Estimates, from a fitted model

# ML-estimated atomic volume Ω [Å³]; ML-estimated indentation hardness [GPa]; ML-estimated total thermal conductivity [W/(m K)]
ZrRu4Sb12 22.7, 4.87, 2.20
Cs2H3Tl3Re5O20 17.57, 2.05, 1.01
Rb2Mo2WS10 26.0, 1.35, 1.56
LiY3Si2H2O8 11.40, 7.1, 2.32
CaBa3Sn4O12 13.60, 9.9, 3.75
GaV3Li2O10 12.18, 5.01, 2.26
LiScSe2O6 13.76, 3.38, 2.08
SrCr2CoO5 11.60, 9.7, 2.87
K3CrC6O6 (P-1) 16.02, 2.93, 2.23
N1.6C0.4S2O 17.15, 1.32, 2.44
Sc2H6S3O12 11.17, 3.10, 2.60
C2S7Cl2.4Br3.6 25.5, 0.80, 1.12
BaLaInS4 26.1, 2.48, 0.99
Ag2Ni2Be3Br12 25.7, 1.41, 0.93
In(Mo3S4)2 18.75, 4.06, 2.26
Rb8Al2O7 20.7, 2.19, 1.05
Ca0.6Eu0.4InNi5 14.44, 5.5, 15.8
CsLiS (Pnma) 26.6, 1.24, 1.11
CuH14N4Cl4O2 10.39, 1.07, 1.44
Na3PrBi2 29.4, 1.49, 1.31
Sm3Mn3Zr2Li19O21 10.20, 4.52, 2.04
Cd3Bi(TeO3)2O2I 17.26, 2.96, 0.89
TeSeO6 (C2/c) 13.80, 4.46, 7.8
BrH6C2SCl4 16.55, 0.68, 1.09
YHg3S4 24.1, 1.29, 0.74
Al3Ni1.2As0.8 15.40, 7.6, 26.6
Fe0.5Cr0.5AuO4 13.72, 4.85, 4.45
SnZn2Tl2O5 15.62, 3.46, 1.69
ScIrIn4 20.9, 3.31, 26.5
Ti3CuGe2As6O25 12.94, 6.5, 2.81
H4Pb3C4S18O3 19.67, 1.17, 0.91
K3Zr4NiH24N15 10.45, 2.74, 2.01